Surrogate-model predictions

Q: What does ML-estimated r2SCAN+rVV10 give for Pd₂Si(101̄0) [P6̄2m] on a Zr₂Si(101) [I4/mcm] substrate?
A: The work of separation (WoS) is 3.6 J/m^2.

Task: estimate the ML-estimated r2SCAN+rVV10 result for NbN(101̄1) [P6̄m2] on a LiI(100) [Fm3̄m] substrate (remark: this method failed a lab check: work of separation).
Answer: work of separation (WoS) 0.9 J/m^2

Q: What does ML-estimated r2SCAN+rVV10 give for Im-3m Li(111) on F-43m BN(111)A (remark: this method failed a lab check: work of separation)?
A: The work of separation (WoS) is 2.1 J/m^2.

Task: estimate the ML-estimated r2SCAN+rVV10 result for Cr₂AlC(0001) [P6₃/mmc] on a PdCoO₂(0001) [R3̄m] substrate.
Answer: work of separation (WoS) 6.7 J/m^2

Q: What does ML-estimated r2SCAN+rVV10 give for Fm-3m ZrB12(111) on P63/mmc WB2(0001)?
A: The work of separation (WoS) is 8.4 J/m^2.

Task: estimate the ML-estimated r2SCAN+rVV10 result for Fm-3m PtSn2(110) on Fm-3m Na2Se(110) (remark: this method failed a lab check: work of separation).
Answer: work of separation (WoS) 0.8 J/m^2

Task: estimate the ML-estimated r2SCAN+rVV10 result for BaTiO₃(112̄0) [R3m] on a CuBr(110) [F4̄3m] substrate.
Answer: work of separation (WoS) 0.8 J/m^2

Task: estimate the ML-estimated r2SCAN+rVV10 result for PtSe₂(0001) [P3̄m1] on a BAs(111)A [F4̄3m] substrate (remark: this method failed a lab check: work of separation).
Answer: work of separation (WoS) 0.9 J/m^2

Task: estimate the ML-estimated r2SCAN+rVV10 result for Ir(111) [Fm3̄m] on a SnS(100) [Pnma] substrate (remark: this method failed a lab check: work of separation).
Answer: work of separation (WoS) 1.7 J/m^2

Q: What does ML-estimated r2SCAN+rVV10 give for R-3 Pd20Te7(01-12) on I4/mcm Cr5B3(112)?
A: The work of separation (WoS) is 3.7 J/m^2.

Q: What does ML-estimated r2SCAN+rVV10 give for MnAl(001) [P4/mmm] on a Ti₃InN(100) [Pm3̄m] substrate?
A: The work of separation (WoS) is 3.6 J/m^2.

Q: What does ML-estimated r2SCAN+rVV10 give for Im-3m Ta(111) on P-3m1 PtS2(0001) (remark: this method failed a lab check: work of separation)?
A: The work of separation (WoS) is 3.5 J/m^2.

Q: What does ML-estimated r2SCAN+rVV10 give for HfH₂(101) [I4/mmm] on an Y₃GaO₆(110) [Cmc2₁] substrate (remark: this method failed a lab check: work of separation)?
A: The work of separation (WoS) is 1.4 J/m^2.

Q: What does ML-estimated r2SCAN+rVV10 give for ZrN(100) [Fm3̄m] on an InSb(100) [F4̄3m] substrate (remark: this method failed a lab check: work of separation)?
A: The work of separation (WoS) is 1.2 J/m^2.

Q: What does ML-estimated r2SCAN+rVV10 give for Ni₃P(101) [I4̄] on an Ag(111) [Fm3̄m] substrate?
A: The work of separation (WoS) is 2.2 J/m^2.

Task: estimate the ML-estimated r2SCAN+rVV10 result for Co(101̄1) [P6₃/mmc] on a SiO₂(011̄1) [P3₂21] substrate (remark: this method failed a lab check: work of separation).
Answer: work of separation (WoS) 1.8 J/m^2

Q: What does ML-estimated r2SCAN+rVV10 give for Al(111) [Fm3̄m] on an Ac₂O₃(0001) [P3̄m1] substrate (remark: this method failed a lab check: work of separation)?
A: The work of separation (WoS) is 1.1 J/m^2.

Q: What does ML-estimated r2SCAN+rVV10 give for TiO(001) [C2/m] on a HfGe₂(001) [Cmcm] substrate?
A: The work of separation (WoS) is 2.2 J/m^2.

Task: estimate the ML-estimated r2SCAN+rVV10 result for NiAl(110) [Pm3̄m] on a CsPbBr₃(010) [Pnma] substrate (remark: this method failed a lab check: work of separation).
Answer: work of separation (WoS) 0.6 J/m^2

Q: What does ML-estimated r2SCAN+rVV10 give for Zr(101̄0) [P6₃/mmc] on a NbSe₃(001) [P2₁/m] substrate?
A: The work of separation (WoS) is 3 J/m^2.

Q: What does ML-estimated r2SCAN+rVV10 give for BiO₂(111) [C2/c] on a SiO₂(110) [I4̄2d] substrate?
A: The work of separation (WoS) is 2.2 J/m^2.

Task: estimate the ML-estimated r2SCAN+rVV10 result for Ti₃AlC(111) [Pm3̄m] on a TaNi₂(110) [I4/mmm] substrate.
Answer: work of separation (WoS) 4.5 J/m^2

Q: What does ML-estimated r2SCAN+rVV10 give for Fm-3m BaO(100) on Cmcm DyCl3(001)?
A: The work of separation (WoS) is 0.3 J/m^2.

Q: What does ML-estimated r2SCAN+rVV10 give for Ni₃Ge(111) [Pm3̄m] on a MoSi₂(110) [I4/mmm] substrate?
A: The work of separation (WoS) is 4.2 J/m^2.